Surrogate-model predictions for known or invented materials.

ML-r²SCAN run on AlSiTiOx glass (Al:Si:Ti = 56:42:2) (remark: a learned potential made the glass) finished: formation energy = -3.02 eV atom⁻¹
ML-r²SCAN+D3 run on Ge–Si–Te–Se glass (18 at.% Ge, 13 at.% Si, 10 at.% Te and 59 at.% Se) (remark: a learned potential made the glass) finished: formation energy = -0.23 eV atom⁻¹
ML-r²SCAN+D3 run on amorphous As24Si17S59 (remark: a learned potential made the glass) finished: formation energy = -0.35 eV atom⁻¹
ML-r²SCAN run on SiAlOx glass (Si:Al = 56:44) (remark: a learned potential made the glass) finished: formation energy = -2.98 eV atom⁻¹
ML-r²SCAN+D3 run on Ge–As–S glass (27 at.% Ge, 27 at.% As and 46 at.% S) (remark: a learned potential made the glass) finished: formation energy = -0.12 eV atom⁻¹
ML-r²SCAN+D3 run on Si–Sb–Te–Se glass (22 at.% Si, 28 at.% Sb, 39 at.% Te and 11 at.% Se) (remark: a learned potential made the glass) finished: formation energy = -0.01 eV atom⁻¹
ML-r²SCAN run on Si-Y-O-N glass (cation ratio Si:Y = 90:10, N/(N+O) = 0.3) (remark: a learned potential made the glass) finished: formation energy = -2.34 eV atom⁻¹
ML-r²SCAN+D3 run on As–Sb–S glass (23 at.% As, 17 at.% Sb and 60 at.% S) (remark: a learned potential made the glass) finished: formation energy = -0.11 eV atom⁻¹
ML-r²SCAN+D3 run on amorphous Ge35Si13As8Se44 (remark: a learned potential made the glass) finished: formation energy = -0.12 eV atom⁻¹
ML-r²SCAN run on Te-Y-O-N glass (cation ratio Te:Y = 91:9, N/(N+O) = 0.12) (remark: a learned potential made the glass) finished: formation energy = -1.49 eV atom⁻¹
ML-r²SCAN run on Si-Al-Ti-O-N glass (cation ratio Si:Al:Ti = 73:24:3, N/(N+O) = 0.4) (remark: a learned potential made the glass) finished: formation energy = -2.13 eV atom⁻¹
ML-r²SCAN run on amorphous Al69Sc16As15 oxide (remark: a learned potential made the glass) finished: formation energy = -3.03 eV atom⁻¹
ML-r²SCAN run on Si-Y-La-O-N glass (cation ratio Si:Y:La = 64:20:16, N/(N+O) = 0.36) (remark: a learned potential made the glass) finished: formation energy = -2.52 eV atom⁻¹
ML-r²SCAN run on Si-Ta-La-O-N glass (cation ratio Si:Ta:La = 44:30:26, N/(N+O) = 0.21) (remark: a learned potential made the glass) finished: formation energy = -2.72 eV atom⁻¹
ML-r²SCAN run on amorphous Al56Si27Y17 oxynitride with 40% N (remark: a learned potential made the glass) finished: formation energy = -2.39 eV atom⁻¹
ML-r²SCAN run on SiSrTiOx glass (Si:Sr:Ti = 57:37:6) (remark: a learned potential made the glass) finished: formation energy = -3.11 eV atom⁻¹